- Y<sub>5</sub>PtAu<sub>2</sub> (Pbam), (100) slab: ML-r2SCAN surface energy 1.10 J/m2
- Mn<sub>3</sub>Rh<sub>2</sub>In<sub>3</sub> (P-62m): ML-r2SCAN plasma frequency 3.51 eV
- chromium disulfide (R-3c): ML-r2SCAN+rVV10 estimated band gap 0.00 eV
- P-3m1 La2O2S(0001) on P4/nmm LaOF(100): ML-r2SCAN+rVV10 with HSE06 band edges valence offset (film less substrate) 1.06 eV
- Ca<sub>2</sub>ScAlO (P4/mmm): ML-r2SCAN (remark: without LO-TO splitting) top optical phonon 412 cm-1
- CaMn<sub>6</sub>As<sub>4</sub> (P-6m2): ML-HSE06 estimated band gap 0.00 eV
- ZrGe deposited on 4H-SiC (0001): ML-r2SCAN with HSE06 band edges (remark: this method failed a lab check) electron barrier 1.20 eV
- amorphous Zr<sub>27.3</sub>Nb<sub>5.2</sub>O<sub>67.5</sub>: ML-r2SCAN with HSE06's shift (remark: a learned potential made the glass; this method failed a lab check) estimated Tauc gap 4.49 eV
- Lu<sub>6</sub>SnO<sub>12</sub> (P-1), (111) slab: ML-r2SCAN surface energy 0.99 J/m2
- SrPdB (Cmce): ML-r2SCAN bulk modulus 68 GPa
- Hf<sub>2</sub>S (0001) (P6<sub>3</sub>/mmc) deposited on CaF<sub>2</sub> (111) (Fm-3m): ML-r2SCAN+rVV10 (remark: this method failed a lab check) work of separation 0.88 J/m²
- Sc<sub>3</sub>ZrO<sub>6</sub> (R-3), O<sub>i</sub>: an ML model of the study of a defect (r2SCAN, against HSE06's band edges) (remark: further charges may be stable) defect's formation energy in mid-gap, under the growth that favours it 0.44 eV
- SnSe<sub>7</sub> (P-1), (001) slab, from the bulk band edges: ML-HSE06 ionization energy 5.75 eV
- InAsSb (Sb fraction 0.5)–AlGaSb (Al fraction 0.875) heterointerface on a (001) GaAs substrate: ML-HSE06 + SOC (remark: this method failed a lab check) electron barrier from the first layer into the second 0.49 eV
- Ta<sub>2</sub>Pt<sub>3</sub>Se<sub>8</sub> (Pbam): ML-r2SCAN mean electron mass 0.55 m_e
- GeSeS (P21/c), Cl on Se's site: ML-r2SCAN+rVV10 with HSE06 band edges (remark: further charges may be stable) transition level above valence band (+1/0) 1.56 eV